Estimates for ideal, clean interfaces

a hexagonal Ti₃Se₄(101̄0)/tetragonal TaTe₄(100) stack was studied in surrogate r²SCAN+rVV10, where its work of separation equals 0.9 J m-2.